Output of a DFT surrogate (not first-principles results).

trigonal K$_2$Pt$_2$Ge (P-3m1, no. 164)
functional: ML-r2SCAN+rVV10
net moment: 0.000 μB/atom